Rough figures, taken from calculations and perturbed at random.

For diffusion of Cu-site Nb via Cu vacancies in Cu, we find the approximate r2SCAN meta-GGA ΔE_m for 3D migration to be 0.9 eV.
At the approximate HSE06 hybrid DFT level, the E_m along [1 0 1] for interstitial vanadium diffusion in zirconium oxide ZrO2 (P2_1/c, monoclinic, net charge +5) is 1.8 eV.
Within the approximate r2SCAN+rVV10 with HSE06 band edges approximation, the valence band lineup (Cs2HgO2 measured from RbAlF4) for RbAlF4(001) (P4/mbm) with a Cs2HgO2(001) (I4/mmm) overlayer takes the value 4.6 eV.
The approximate HSE06+SOC data give the valence band lineup (GaAs measured from AlAs0.4375P0.375Sb0.1875) for the GaAs/AlAs0.4375P0.375Sb0.1875 heterojunction, pseudomorphic on GaAs(001) as about 0.35 eV.
Entry for a defect pair of C incorporated on the O sublattice and C incorporated on the O sublattice in baddeleyite-type HfO2 (remark: C_O–C_O(+6) may not be converged; a level of C_O–C_O may be missing): approximate PBE0 association energy (positive = bound) for C_O^3+ + C_O^3+ → (C_O-C_O)^6+ = 2.30 eV.
At the approximate HSE06 hybrid DFT level, the ΔE_m for 3D migration for diffusion of S-site Cl via S vacancies in zinc sulfide ZnS (F-43m, zinc-blende, singly positive) is 2.5 eV.
